ML estimates for materials that may not exist (not first-principles results).

Calculations on Rb$_2$KCrBr$_6$ (Fm$\bar{3}$m, No. 225) with ML-r²SCAN+U+rVV10 yield a ΔE to next CB (same spin) of 0.10 eV.

Calculations on FrCu2H3S2O10 (C2/m) with ML-DFT-r2SCAN yield a ΔE to next CB (same spin) of 0.19 eV.

Calculations on Eu$_2$H$_2$BrCl$_3$ (P3m1, No. 156) with ML-r²SCAN+rVV10 yield a ΔE to next CB (same spin) of 0.09 eV.

With ML-r²SCAN+U+rVV10, we obtain for Mg3CoCl8 (R-3m) a ΔE to next CB (same spin) of 0.81 eV.

Calculations on Li$_2$MnCl$_4$ (Pm, No. 6) with ML-r²SCAN+U+rVV10 yield a ΔE to next CB (same spin) of 0.04 eV.

With ML-r²SCAN+U, we obtain for Tl2VF6 (Fm-3m) a ΔE to next CB (same spin) of 0.00 eV.

Calculations on K$_2$PbPuS$_4$ (P2/m, No. 10) with ML-r²SCAN+rVV10 yield a ΔE to next CB (same spin) of 0.05 eV.

With ML-r²SCAN+U, we obtain for Na$_3$Li$_3$MnBr$_8$ (R$\bar{3}$m, No. 166) a ΔE to next CB (same spin) of 0.05 eV.

With ML-DFT-r2SCAN, we obtain for Ba$_2$PrRuPb$_5$O$_{12}$ (P1, No. 1) a ΔE to next CB (same spin) of 0.27 eV.

With ML-r²SCAN+rVV10, we obtain for V(CN2)Cl (R3) a ΔE to next CB (same spin) of 0.08 eV.

With ML-DFT-r2SCAN, we obtain for CsLiRuF$_6$ (P312, No. 149) a ΔE to next CB (same spin) of 0.00 eV.

With ML-r²SCAN+U, we obtain for BiCuO$_2$ (R$\bar{3}$m, No. 166) a ΔE to next CB (same spin) of 1.36 eV.

With ML-r²SCAN+U, we obtain for RuMn$_2$(PO$_4$)$_2$Br$_2$ (P1, No. 1) a ΔE to next CB (same spin) of 0.24 eV.

With ML-DFT-r2SCAN, we obtain for CeCdF$_6$ (R$\bar{3}$, No. 148) a ΔE to next CB (same spin) of 0.01 eV.

With ML-r²SCAN+U, we obtain for MnPdF$_6$ (R$\bar{3}$, No. 148) a ΔE to next CB (same spin) of 0.08 eV.

With ML-r²SCAN+U, we obtain for SrCoO(AsO$_4$) (C2/c, No. 15) a ΔE to next CB (same spin) of 0.07 eV.